A fitted model's guesses for real and hypothetical materials (not calculations).

[ML-r²SCAN shifted to the HSE06 gap] monoclinic FrSrCa2MgSbF14 [No. 10]: onset of direct absorption at 1 per μm = 7.03 eV
[ML-r²SCAN+rVV10 shifted to the HSE06 gap] orthorhombic CsMgUTe3 [No. 63]: onset of direct absorption at 1 per μm = 1.43 eV
[ML-r²SCAN+U shifted to the HSE06 gap] BaMgNiF7 [P21/c]: onset of direct absorption at 1 per μm = 3.28 eV
[ML-r²SCAN shifted to the HSE06 gap] K3Ba2NbN4 [Pnma]: onset of direct absorption at 1 per μm = 2.99 eV